Estimates from a network trained on simulations for possibly hypothetical materials (not first-principles results).

nickel iron telluride NiFeTe₃ in P6̄c2, no. 188 by ML-DFT (r2SCAN) => phonon-limited resistivity at 300 K 65 μΩ cm
AlMo4S8 in F-43m by ML-PBEsol with spin–orbit coupling => phonon-limited resistivity at 300 K 191 μΩ cm
Dy₄AlP₃C₁₆ in R3̄m, no. 166 by ML-DFT (r2SCAN) => phonon-limited resistivity at 300 K 15 μΩ cm
In₂AgIrAu₅ intermetallic in P2₁, no. 4 by ML-DFT (r2SCAN) => phonon-limited resistivity at 300 K 18 μΩ cm
samarium nickel silicide SmNiSi₂ in Cmcm, no. 63 by ML-DFT (r2SCAN) => phonon-limited resistivity at 300 K 19 μΩ cm
La3Mg7Ga3Si in C2/m by ML-DFT (r2SCAN) => phonon-limited resistivity at 300 K 63 μΩ cm
titanium selenide Ti₄Se₅ in I4/m, no. 87 by ML-DFT (PBEsol) => phonon-limited resistivity at 300 K 135 μΩ cm
Hf₃Zr₃Fe₄Ni₂Ge₁₂ in Pmn2₁, no. 31 by ML-DFT (r2SCAN) => phonon-limited resistivity at 300 K 89 μΩ cm
scandium hafnium titanium nitride ScHf₇TiN₁₁ in Cm, no. 8 by ML-DFT (PBEsol) => phonon-limited resistivity at 300 K 44 μΩ cm
YZn3Sb7Pd20 in P1 by ML-DFT (r2SCAN) => phonon-limited resistivity at 300 K 51 μΩ cm
LaMgPd intermetallic in P6̄2m, no. 189 by ML-DFT (r2SCAN) => phonon-limited resistivity at 300 K 68 μΩ cm
Y2Tl in I4/mcm by ML-DFT (r2SCAN) => phonon-limited resistivity at 300 K 69 μΩ cm
dysprosium titanium carbide DyTiC₄ in P6/mmm, no. 191 by ML-DFT (r2SCAN) => phonon-limited resistivity at 300 K 21 μΩ cm
iron copper palladium oxide FeCu₂PdO₄ in R3̄m, no. 166 by ML-DFT (r2SCAN) => phonon-limited resistivity at 300 K 29 μΩ cm
calcium hafnium gallium germanide CaHfGa₇Ge₄ in C2/m, no. 12 by ML-PBEsol with spin–orbit coupling => phonon-limited resistivity at 300 K 43 μΩ cm
thallium nickel selenide TlNi₃Se₃ in R3̄, no. 148 by ML-DFT (PBEsol) => phonon-limited resistivity at 300 K 89 μΩ cm
Ba4Ag in I4/m by ML-DFT (r2SCAN) => phonon-limited resistivity at 300 K 79 μΩ cm
Sc14Al7Sb7C8 in F-43m by ML-DFT (PBEsol) => phonon-limited resistivity at 300 K 76 μΩ cm
Sc₂Pd₃Cu intermetallic in P4mm, no. 99 by ML-DFT (r2SCAN) => phonon-limited resistivity at 300 K 8 μΩ cm
Ca₂Fe₂In intermetallic in C2/c, no. 15 by ML-DFT (r2SCAN) => phonon-limited resistivity at 300 K 71 μΩ cm
Zn₅InGaPd₅Pt₁₂ in C2, no. 5 by ML-DFT (PBEsol) => phonon-limited resistivity at 300 K 22 μΩ cm
Ta3C2S in R3m by ML-DFT (PBEsol) => phonon-limited resistivity at 300 K 31 μΩ cm
PrY₂Mg₂ intermetallic in I4/mmm, no. 139 by ML-DFT (r2SCAN) => phonon-limited resistivity at 300 K 69 μΩ cm
Fe₃Cu intermetallic in P4/mmm, no. 123 by ML-DFT (PBEsol) => phonon-limited resistivity at 300 K 7 μΩ cm